Values estimated by a neural network for materials that may not exist

orthorhombic Pd₂Ga (space group No. 62) by ML-r2SCAN meta-GGA → estimated E_gap 0.0 eV